Estimated by a model fitted to DFT

HfZrO4 (space group Pc), Be on Hf's site next to N on O's site, an ordered alloy | ML-HSE06 | binding energy E_b (positive means attraction) for Be_Hf¹⁻ + N_O³⁺ -> (Be_Hf–N_O)²⁺: 3.81 eV
α-Al2O3 (space group R-3c), Si on Al's site next to interstitial C | ML-predicted HSE06 | binding energy E_b (positive means attraction) for neutral pair from neutral constituents: 3.59 eV
zinc-blende gallium phosphide, Al replacing Ga complexed with O replacing P | ML-HSE06 | binding energy E_b (positive means attraction) for neutral pair from neutral constituents: 0.41 eV
β-gallium oxide, Al replacing Ga complexed with Mo replacing Ga | ML-estimated HSE06 | binding energy E_b (positive means attraction) for Al_Ga⁰ + Mo_Ga⁰ -> (Al_Ga–Mo_Ga)⁰: -0.01 eV
wurtzite zinc oxide, vanadium interstitial complexed with the vanadium interstitial | estimated HSE06 | binding energy E_b (positive means attraction) for vanadiumᵢ²⁺ + vanadiumᵢ²⁺ -> (vanadiumᵢ–vanadiumᵢ)⁴⁺: -1.13 eV
beta-Si3N4 (space group P63/m), Se on N's site next to Ta on Si's site | ML-HSE06 | binding energy E_b (positive means attraction) for E_F = E_v + E_g/2: -0.45 eV
alpha-germanium, Te at a substitutional site complexed with Zn at a substitutional site | ML-HSE06 | binding energy E_b (positive means attraction) for Te_Ge²⁺ + Zn_Ge²⁻ -> (Te_Ge–Zn_Ge)⁰: 1.45 eV
hafnium oxide (space group Pca2₁), Sc replacing Hf complexed with Si replacing Hf | estimated HSE06 | binding energy E_b (positive means attraction) for Fermi level at the host's own trapped hole's level: 0.37 eV
Si2N2O (space group Cmc21), F on O's site next to Te on O's site | ML-predicted HSE06 | binding energy E_b (positive means attraction) for F_O¹⁻ + Te_O²⁻ -> (F_O–Te_O)³⁻: -0.11 eV
molybdenite (molybdenum disulfide) (space group P6₃/mmc), Sr replacing Mo complexed with Ti replacing Mo | estimated HSE06 | binding energy E_b (positive means attraction) for neutral pair from neutral constituents: 0.98 eV
cubic indium oxide, C replacing In complexed with Hf replacing In | estimated HSE06 | binding energy E_b (positive means attraction) for C_In¹⁺ + Hf_In¹⁺ -> (C_In–Hf_In)²⁺: 0.16 eV
3C-silicon carbide, Ge replacing Si complexed with O replacing Si | ML-estimated HSE06 | binding energy E_b (positive means attraction) for Ge_Si⁰ + O_Si¹⁺ -> (Ge_Si–O_Si)¹⁺: 0.13 eV
IGZO (space group P2/m), N replacing O complexed with Re replacing In, modeled as an ordered alloy | ML-predicted HSE06 | binding energy E_b (positive means attraction) for n-type limit, E_F = E_c: 0.7 eV
zinc-blende cadmium telluride, C replacing Te complexed with Ga replacing Cd | ML-HSE06 | binding energy E_b (positive means attraction) for neutral pair from neutral constituents: 1.37 eV
antiferrodistortive strontium titanate, Mg replacing Sr complexed with the K interstitial | surrogate HSE06 | binding energy E_b (positive means attraction) for Mg_Sr⁰ + Kᵢ¹⁺ -> (Mg_Sr–Kᵢ)¹⁺: 0.21 eV
zinc-blende gallium arsenide, H interstitial complexed with the Li interstitial | surrogate HSE06 | binding energy E_b (positive means attraction) for E_F = E_v + E_g/2: 0.34 eV